Pb(001) on top of TeO2(101)
functional: ML-r2SCAN+rVV10 with HSE06 band edges
φ_Bn: 1.37 eV

LaScO3/PbZr0.75Sn0.25O3, strained to BiGa0.75In0.25O3 (001)
functional: an ML model of a dielectric-dependent hybrid+SOC
remark: this method failed a lab check
conduction-band edge of PbZr0.75Sn0.25O3 above that of LaScO3: -2.29 eV

PbTiO3/CaTiO3 on Sr0.5Pb0.5TiO3(001)
functional: an ML model of a dielectric-dependent hybrid+SOC
remark: this method failed a lab check
conduction-band edge of CaTiO3 above that of PbTiO3: 0.30 eV

GaAs0.1875Sb0.8125/In0.5Ga0.5P0.75Sb0.25 on GaAs(001)
functional: ML-HSE06+SOC
remark: this method failed a lab check
conduction-band edge of In0.5Ga0.5P0.75Sb0.25 above that of GaAs0.1875Sb0.8125: -0.07 eV

Ba2Mg5Ga5Si3Pt3 (Pmm2, No. 25)
functional: ML-r2SCAN
Drude plasma energy ħΩ_p: 3.65 eV

Ir(111) on top of B-terminated Ta2B(001)
functional: ML-r2SCAN+rVV10
remark: this method failed a lab check
work of separation W_sep: 5.40 J/m²

La2Gd4Mo9O36 (Pc, No. 7), at 300 kelvin
functional: ML-r2SCAN
κ_lat without phonon-isotope scattering: 0.87 W m-1 K-1

β-Al0.5In0.5GaO3/β-(Al0.125Ga0.875)2O3, strained to β-Al0.5Ga1.5O3 (001)
functional: an ML model of a dielectric-dependent hybrid+SOC
remark: this method failed a lab check
conduction-band edge of β-Al0.25Ga1.75O3 above that of β-Al0.5In0.5GaO3: 0.29 eV